Surrogate-model predictions for materials that may not exist (not simulated directly):

With ML-DFT (r2SCAN), we obtain for the (111) surface of AuGe4 in Ccce a work function of 4.5 eV. With ML-r2SCAN+rVV10, we obtain for the (103) surface of V3Si4 in I4/mmm a surface energy of 2.4 J/m².